Within ML-r²SCAN+U, NaCoInF6 (P4_2nm) is found to have an electron effective mass of 0.58 m₀. CaVHSiO4 (C2/c) was studied in ML-r²SCAN+U, where its electron effective mass equals 7.6 m₀. Sr3P6O6N8 (P-3) was studied in ML-DFT (r2SCAN), where its electron effective mass equals 0.83 m₀. C4H3ClN2 (P21/c) was studied in ML-r²SCAN+rVV10, where its electron effective mass equals 4.4 m₀. Y2Sc2In4Bi2O15 (Cmmm) was studied in ML-DFT (r2SCAN), where its electron effective mass equals 0.67 m₀. Within ML-r²SCAN+rVV10, Ge(SH2)2F2 (Pccn) is found to have an electron effective mass of 0.80 m₀. CaCdTe2 (P-42_1m) was studied in ML-DFT (r2SCAN), where its electron effective mass equals 0.226 m₀. Rb5CdGaBr5Cl4 (P-1) was studied in ML-r²SCAN+rVV10, where its electron effective mass equals 2.77 m₀. CaCdAlSiAs (C2/c) was studied in ML-DFT (r2SCAN), where its electron effective mass equals 0.41 m₀. TiZr2N4 (Cmcm) was studied in ML-DFT (r2SCAN), where its electron effective mass equals 0.51 m₀. Within ML-DFT (r2SCAN), CaZn3Sn4O12 (Im-3) is found to have an electron effective mass of 0.242 m₀. Within ML-r²SCAN+rVV10, CsAsH2 (Pmmn) is found to have an electron effective mass of 0.45 m₀. Within ML-r²SCAN+U, TlMgPrCl6 (P-31c) is found to have an electron effective mass of 2.09 m₀. Ca4PbSe5 (I4/m) was studied in ML-r²SCAN+rVV10, where its electron effective mass equals 0.37 m₀. TlRaVS4 (P21/m) was studied in ML-r²SCAN+rVV10, where its electron effective mass equals 2.20 m₀. ordered Ba0.25Sr0.75TiO3 (Amm2) was studied in ML-r²SCAN+rVV10, where its electron effective mass equals 0.80 m₀. Tl2YPuS4 (P2/m) was studied in ML-r²SCAN+rVV10, where its electron effective mass equals 9.4 m₀. Within ML-r²SCAN+rVV10, Pb5GeS6 (C2/m) is found to have an electron effective mass of 0.178 m₀. Within ML-r²SCAN+rVV10, Y4Ti2Se5S7 (Cm) is found to have an electron effective mass of 0.74 m₀. Within ML-r²SCAN+U, MgMo3F20 (P-1) is found to have an electron effective mass of 27.4 m₀. Within ML-r²SCAN+U, Li6BaHf2Ti6O20 (P-1) is found to have an electron effective mass of 3.2 m₀. Within ML-DFT (r2SCAN), Ba2TiNi2Ge3O12 (P4bm) is found to have an electron effective mass of 2.9 m₀. Within ML-r²SCAN+U+rVV10, Ni2PdF6 (P-31m) is found to have an electron effective mass of 8.8 m₀. Within ML-r²SCAN, without spin-orbit coupling, over all directions, Zn3Si3Ag6S8O4 (P1) is found to have an electron effective mass of 0.31 m₀.